# Learned estimates of DFT results for known or invented materials (not simulated directly)

At the ML-r2SCAN+rVV10 level, amorphous S66Sb34 (remark: a learned potential made the glass) shows an E_form of -0.15 eV per atom.
At the ML-r2SCAN+rVV10 level, amorphous Sb51Al25Se24 (remark: a learned potential made the glass) shows an E_form of -0.29 eV per atom.
According to ML-r2SCAN+rVV10, amorphous Se40Ga39As21 (remark: a learned potential made the glass) has an E_form of -0.43 eV per atom.
At the ML-r2SCAN+rVV10 level, amorphous S97Hf3 (remark: a learned potential made the glass) shows an E_form of -0.04 eV per atom.
At the ML-r2SCAN+rVV10 level, amorphous Si0.93Zr0.07O1.61N0.26 (remark: a learned potential made the glass) shows an E_form of -2.68 eV per atom.
At the ML-r2SCAN+rVV10 level, amorphous In50Zn45Zr5 oxide (remark: a learned potential made the glass) shows an E_form of -1.80 eV per atom.
At the ML-r2SCAN+rVV10 level, amorphous N53B47 (mass density 2.518 g cm⁻³) (remark: a learned potential made the glass) shows an E_form of -0.99 eV per atom.
At the ML-r²SCAN level, Ni57Mo34Al9 glass (remark: a learned potential made the glass) shows an E_form of 0.02 eV per atom.
At the ML-r2SCAN+rVV10 level, amorphous Ge11Ga11Te73Se5 (remark: a learned potential made the glass) shows an E_form of -0.04 eV per atom.
At the ML-r2SCAN+rVV10 level, amorphous WO3-TiO2-Bi2O3 (molar ratio 53.7:32:14.3) (remark: a learned potential made the glass) shows an E_form of -2.37 eV per atom.
At the ML-r²SCAN level, amorphous Zr61B26Nb13 (remark: a learned potential made the glass) shows an E_form of -0.15 eV per atom.
At the ML-r2SCAN+rVV10 level, amorphous SiO2-HfO2-TiO2-B2O3 (molar ratio 41.9:28:22.6:7.5) (remark: a learned potential made the glass) shows an E_form of -3.16 eV per atom.
At the ML-r2SCAN+rVV10 level, amorphous Si0.82Zn0.1Mg0.08O1.21N0.4 (remark: a learned potential made the glass) shows an E_form of -2.34 eV per atom.
At the ML-r2SCAN+rVV10 level, amorphous Se14Lu20Ge66 (remark: a learned potential made the glass) shows an E_form of -0.38 eV per atom.
According to ML-r2SCAN+rVV10, amorphous In0.54Ga0.32Sn0.14O1.57 (remark: a learned potential made the glass) has an E_form of -1.84 eV per atom.
At the ML-r²SCAN level, Ni65B21Zr14 glass (remark: a learned potential made the glass) shows an E_form of -0.29 eV per atom.
According to ML-r2SCAN+rVV10, amorphous B0.41Sr0.32Al0.15Si0.12O0.6N0.53 (remark: a learned potential made the glass) has an E_form of -2.13 eV per atom.
At the ML-r²SCAN level, amorphous Co54Ni20Y21Si5 (remark: a learned potential made the glass) shows an E_form of -0.09 eV per atom.
At the ML-r2SCAN+rVV10 level, amorphous Sn5Te95 (remark: a learned potential made the glass) shows an E_form of 0.10 eV per atom.
According to ML-r2SCAN+rVV10, amorphous Ta90Nb10 oxide (remark: a learned potential made the glass) has an E_form of -3.01 eV per atom.
At the ML-r2SCAN+rVV10 level, amorphous Si81B11Ba8 oxide (remark: a learned potential made the glass) shows an E_form of -2.96 eV per atom.
At the ML-r2SCAN+rVV10 level, amorphous B2O3-Y2O3 (38 mol% Y2O3, balance B2O3) (remark: a learned potential made the glass) shows an E_form of -3.12 eV per atom.
At the ML-r2SCAN+rVV10 level, amorphous B54Fe34Si12 oxynitride with 17% N (remark: a learned potential made the glass) shows an E_form of -2.12 eV per atom.
According to ML-r²SCAN, amorphous Zr40Ti44B16 (remark: a learned potential made the glass) has an E_form of -0.03 eV per atom.